Learned estimates of DFT results for possibly hypothetical materials (not first-principles results)

With ML-DFT (r2SCAN), we obtain for Ni3Mo2N4 (P-31m) a B0 of 275 GPa.
With ML-r2SCANh, we obtain for MgO6Sr2Te (Fm-3m) (remark: without LO-TO splitting) an ω_max(Γ) of 804 1/cm.